## tetragonal KLiAgSbS$_{4}$ (P$\bar{4}$2$_{1}$m), (001) face
ML-r2SCAN+rVV10 results
E$_{surf}$: 0.37 J/m^2

## AlV2Se4 (P21/m), (101) surface
ML-r2SCAN+rVV10 results
E$_{surf}$: 0.50 J/m^2

## orthorhombic NiBi$_{18}$Mo$_{4}$O$_{39}$ (Cmce), (010) face
ML-r2SCAN+rVV10 results
E$_{surf}$: 0.61 J/m^2

## rhombohedral YTbO$_{3}$ (R$\bar{3}$), (10$\bar{1}$1) face
ML-r²SCAN results
E$_{surf}$: 1.45 J/m^2

## monoclinic VAl$_{4}$ (P2$_{1}$/m), (101) face
ML-r²SCAN results
E$_{surf}$: 1.40 J/m^2

## tetragonal Li$_{4}$CaAl$_{2}$ (I4/mmm), (110) face
ML-r2SCAN+D4 results
E$_{surf}$: 0.69 J/m^2

## Bi3O (Cmcm), (021) surface
ML-r2SCAN+rVV10 results
E$_{surf}$: 0.34 J/m^2

## orthorhombic scandium antimonide (Cmcm), (111) face
ML-r²SCAN results
E$_{surf}$: 0.63 J/m^2

## tetragonal Ir$_{2}$GaB$_{2}$ (I4/mmm), (001) face
ML-r²SCAN results
E$_{surf}$: 1.27 J/m^2

## Rb8CuNi3P8 (Cmcm), (001) surface
ML-r2SCAN+rVV10 results
E$_{surf}$: 0.29 J/m^2

## Ir3Zn2Tc4 (I4/mmm), (107) surface
ML-r²SCAN results
E$_{surf}$: 2.32 J/m^2

## hexagonal ThRhBi (P$\bar{6}$2m), (10$\bar{1}$0) face
ML-r²SCAN results
E$_{surf}$: 1.02 J/m^2

## tetragonal La$_{12}$Y$_{8}$Sn$_{5}$As$_{10}$Se$_{5}$ (P4mm), (110) face
ML-r2SCAN+rVV10 results
E$_{surf}$: 0.88 J/m^2

## hexagonal TeBa (P6$_{3}$mc), (11$\bar{2}$0) face
ML-r²SCAN results
E$_{surf}$: 0.35 J/m^2

## Ti4ZnGa11 (P4mm), (001) surface
ML-r²SCAN results
E$_{surf}$: 1.34 J/m^2

## CuInAlTe4 (P21), (001) surface
ML-r²SCAN results
E$_{surf}$: 0.18 J/m^2

## hexagonal ordered Sc$_{1.5}$Ga$_{0.5}$N (P6$_{3}$/mmc), (10$\bar{1}$0) face
ML-r²SCAN results
E$_{surf}$: 1.36 J/m^2

## hexagonal Sr$_{3}$ReO$_{6}$Cl$_{3}$ (P6$_{3}$/m), (11$\bar{2}$0) face
ML-r2SCAN+rVV10 results
E$_{surf}$: 0.49 J/m^2

## monoclinic Ca$_{6}$Sb$_{2}$Te$_{3}$ (C2/m), (31$\bar{2}$) face
ML-r²SCAN results
E$_{surf}$: 0.37 J/m^2

## orthorhombic InAl$_{2}$As$_{3}$ (Imm2), (112) face
ML-r²SCAN results
E$_{surf}$: 0.76 J/m^2

## orthorhombic CaNiPb (Pnma), (210) face
ML-r2SCAN+rVV10 results
E$_{surf}$: 0.94 J/m^2

## orthorhombic Ga$_{2}$GeO$_{5}$ (Pnnm), (110) face
ML-r²SCAN results
E$_{surf}$: 0.77 J/m^2

## triclinic Na$_{7}$LiPa$_{8}$As$_{16}$ (P$\bar{1}$), (12$\bar{1}$) face
ML-r2SCAN+rVV10 results
E$_{surf}$: 0.83 J/m^2

## tetragonal ScAu$_{2}$In (P4/mmm), (100) face
ML-r²SCAN results
E$_{surf}$: 1.14 J/m^2